Estimates from a network trained on simulations for known or invented materials (not simulated directly)

PdAgKS5 (space group #11), neutral V_S defect, μ_S at the S-rich limit by ML-DFT-r2SCAN -> formation energy 0.48 eV